* AcTaS4 (#141): ML-r2SCAN+rVV10 effective hole mass 1.39 m_0
* BaSc2O(BO3)2 (#155): ML-HSE06 predicted Eg 6.04 eV
* amorphous Y0.7Si0.3O1.41N0.16/Si interface: ML-r2SCAN with hybrid band edges (remark: a learned potential made the glass; this method failed a lab check) electron injection barrier 1.92 eV
* Ga7InP8 (#216): ML-r2SCAN average linear thermal expansion coefficient at 300 K 5.4 ppm/K
* CaAuGaO4 (#14), O monovacancy: ML-HSE06 (remark: further charges may be stable) (+/0) CTL above the VBM 1.23 eV
* (1 1 2) TaMnOsGa surface (#47): ML-r2SCAN surface energy per unit area 2.07 J m⁻²
* Ta2In2SiGeO12 (P-1), Ta vacancy: ML-HSE06 (remark: further charges may be stable) (+/0) CTL above the VBM 1.26 eV
* (1 1 3) Lu2HgSiO6 surface (#134): ML-r2SCAN ionization potential 6.13 eV
* La2Al4O9 (#55), Zr dopant on a La site: ML-r2SCAN with HSE06 band edges (remark: further charges may be stable) (+/0) CTL above the VBM 4.54 eV
* (2 1 1) Mn2ReB2 surface (#127): ML-PBEsol E_vac − EF 4.90 eV
* CaAu2Bi2 (#11): ML-r2SCAN+rVV10 ΔHf -0.41 eV per atom
* LaS/BeTe(001) metal-semiconductor junction: ML-r2SCAN interfacial energy γ -0.18 J m⁻²